Compound & Theory & Remark & Mass density [g/cm^3] \\
\hline
glassy Y$_2$O$_3$–Al$_2$O$_3$ (51 mol% Y$_2$O$_3$, 49 mol% Al$_2$O$_3$) & ML-r2SCAN+rVV10 & a learned potential made the glass & 4.27 \\